Machine-learning estimates, not calculations

ML-predicted r²SCAN+rVV10 gives a MgCu₂(111)/WSe₂(0001) junction (remark: this method failed a lab check: work of separation) a work of separation of 0.87 J/m². ML-predicted r²SCAN+rVV10 gives an IrO₂(101)/Cu₃Au(111) junction a work of separation of 2.23 J/m². ML-predicted r²SCAN+rVV10 predicts that a Nb₃Te₄(101̄0)/Ca₂Nb₂O₇(110) junction (remark: this method failed a lab check: work of separation) has a work of separation of 1.27 J/m². ML-predicted r²SCAN+rVV10 predicts that a Na(111)/GaAs(110) junction (remark: this method failed a lab check: work of separation) has a work of separation of 0.98 J/m². ML-predicted r²SCAN+rVV10 gives a Mg₂Si(110)/LaTaO₄(100) junction a work of separation of 1 J/m². ML-predicted r²SCAN+rVV10 predicts that a CdF₂(111)/OsAl₂(001) junction has a work of separation of 1.94 J/m². ML-predicted r²SCAN+rVV10 predicts that a Pd₂B(101)/CaZrO₃(100) junction (remark: this method failed a lab check: work of separation) has a work of separation of 1.29 J/m². ML-predicted r²SCAN+rVV10 gives Fm-3m LaS(100) on Fdd2 Sr3P4(010) (remark: this method failed a lab check: work of separation) a work of separation of 0.73 J/m².